Estimated by a model fitted to DFT

Crystal & Symmetry & Case & Method & Result \\
\hline
alpha-SnO & - & (Si$_{\mathrm{Sn}}$–Ta$_{\mathrm{Sn}}$) defect complex & surrogate HSE06 & E$_{bind}$ (Si$_{\mathrm{Sn}}^{×}$ + Ta$_{\mathrm{Sn}}^{•}$ -> (Si$_{\mathrm{Sn}}$-Ta$_{\mathrm{Sn}}$)$^{•}$, isolated defects minus complex) 0.08 eV \\
wurtzite GaN & P6$_3$mc, no. 186 & (Mn$_{\mathrm{Ga}}$–P$_{\mathrm{N}}$) defect complex & ML-predicted HSE06 & E$_{bind}$ (Mn$_{\mathrm{Ga}}^{••}$ + P$_{\mathrm{N}}^{×}$ -> (Mn$_{\mathrm{Ga}}$-P$_{\mathrm{N}}$)$^{••}$, isolated defects minus complex) 0.84 eV \\
α-quartz SiO$_2$ & P3$_2$21, no. 154 & (As$_{\mathrm{O}}$–Li$_{\mathrm{Si}}$) defect complex & ML-HSE06 & E$_{bind}$ (Fermi energy at mid-gap, isolated defects minus complex) 5.27 eV \\
rhombohedral perovskite LaAlO$_3$ & - & (W$_{\mathrm{Al}}$–N$_{\mathrm{i}}$) defect complex & ML-predicted HSE06 & E$_{bind}$ (neutral defects, isolated defects minus complex) 2.72 eV \\
rutile GeO$_2$ & - & (Cl$_{\mathrm{O}}$–V$_{\mathrm{O}}$) defect complex & ML-estimated HSE06 & E$_{bind}$ (Cl$_{\mathrm{O}}^{•}$ + V$_{\mathrm{O}}^{••}$ -> (Cl$_{\mathrm{O}}$-V$_{\mathrm{O}}$)$^{•••}$, isolated defects minus complex) -0.3 eV \\
monoclinic ZrO2 & P21/c & C on O's site next to interstitial K & estimated HSE06 & E$_{bind}$ (C$_{\mathrm{O}}^{•••}$ + K$_{\mathrm{i}}^{•}$ -> (C$_{\mathrm{O}}$-K$_{\mathrm{i}}$)$^{••••}$, isolated defects minus complex) -0.31 eV \\
polar orthorhombic HfO$_2$ & Pca2$_1$, no. 29 & (In$_{\mathrm{Hf}}$–Lu$_{\mathrm{Hf}}$) defect complex & ML-estimated HSE06 & E$_{bind}$ (Fermi energy at mid-gap, isolated defects minus complex) -0.15 eV \\
zinc-blende InP & F$\bar{4}$3m, no. 216 & (Ga$_{\mathrm{P}}$–H$_{\mathrm{i}}$) defect complex & ML-predicted HSE06 & E$_{bind}$ (Fermi energy at the valence band edge, isolated defects minus complex) 0.18 eV \\
cubic diamond (C) & - & (Cu$_{\mathrm{C}}$–Mg$_{\mathrm{C}}$) defect complex & estimated HSE06 & E$_{bind}$ (Cu$_{\mathrm{C}}^{×}$ + Mg$_{\mathrm{C}}^{×}$ -> (Cu$_{\mathrm{C}}$-Mg$_{\mathrm{C}}$)$^{×}$, isolated defects minus complex) 6.77 eV \\
ceria (CeO$_2$) & - & (As$_{\mathrm{O}}$–La$_{\mathrm{Ce}}$) defect complex & surrogate HSE06 & E$_{bind}$ (As$_{\mathrm{O}}^{•••}$ + La$_{\mathrm{Ce}}$′ -> (As$_{\mathrm{O}}$-La$_{\mathrm{Ce}}$)$^{••}$, isolated defects minus complex) 0.99 eV \\
hexagonal La2O3 & P-3m1 & Ba on La's site next to Ca on La's site & ML-predicted HSE06 & E$_{bind}$ (Fermi energy at the conduction band edge, isolated defects minus complex) 0 eV \\
Cu2O & Pn-3m & Ge on Cu's site next to interstitial H & ML-predicted HSE06 & E$_{bind}$ (Ge$_{\mathrm{Cu}}^{•}$ + H$_{\mathrm{i}}^{×}$ -> (Ge$_{\mathrm{Cu}}$-H$_{\mathrm{i}}$)$^{•}$, isolated defects minus complex) 0.19 eV \\